Output of a DFT surrogate for known or invented materials (not simulated directly):

When I4/mcm CoSn2(110) on Pnnm OsP2(010) is calculated with ML-r2SCAN+rVV10 with HSE06 band edges (remark: this method failed a lab check), the Schottky barrier to the conduction band is 0.17 eV.
We ran ML-r2SCAN+rVV10 with HSE06 band edges on cubic Laves phase LuIr₂(110) on an orthorhombic AlInN₂(010) [wurtzite (10-10)] substrate (remark: this method failed a lab check) and found that its Schottky barrier to the conduction band is 0.73 eV.
We ran ML-r2SCAN+rVV10 with HSE06 band edges on I4/mmm HfH2(101) on I4/mcm Ba3SiO5(110), fit 2 (remark: this method failed a lab check) and found that its Schottky barrier to the conduction band is 1.53 eV.
When rhombohedral Pt₂Te₃(0001) on an orthorhombic BaMgF₄(010) substrate is calculated with ML-r2SCAN+rVV10 with HSE06 band edges (remark: this method failed a lab check), the Schottky barrier to the conduction band is 4.09 eV.
When tetragonal Sn(110) on a cubic CuI(110) substrate is calculated with ML-r2SCAN+rVV10 with HSE06 band edges (remark: this method failed a lab check), the Schottky barrier to the conduction band is 1.86 eV.
When I4/mcm Nb5Si3(110) on Pnma Ca2Ge(011), fit 2 is calculated with ML-r2SCAN+rVV10 with HSE06 band edges (remark: this method failed a lab check), the Schottky barrier to the conduction band is 0.43 eV.
When orthorhombic ScSi(111) on a tetragonal Cu₂CdSiTe₄(001) substrate is calculated with ML-r2SCAN+rVV10 with HSE06 band edges (remark: this method failed a lab check), the Schottky barrier to the conduction band is 0.47 eV.
When rhombohedral Bi₃Se₄(0001) on a cubic Mg₂Sn(110) substrate is calculated with ML-r2SCAN+rVV10 with HSE06 band edges (remark: this method failed a lab check), the Schottky barrier to the conduction band is 0.13 eV.